Estimated by a model fitted to DFT

ML-predicted HSE06 predicts that a defect pair of Lu substituting for Hf and Al substituting for Hf (LuHf–AlHf) in monoclinic HfO2 has a pair binding energy for (Al_{Hf}-Lu_{Hf})^0 from Al_{Hf}^0 + Lu_{Hf}^0 (> 0 is attractive) of 1.52 eV.

surrogate HSE06 predicts that a defect pair of a native O interstitial and N substituting for O (O_{i}–N_{O}) in monoclinic ZrO2 (remark: shallow levels aren't counted) has a (+/-) transition level below the conduction band of 2.64 eV.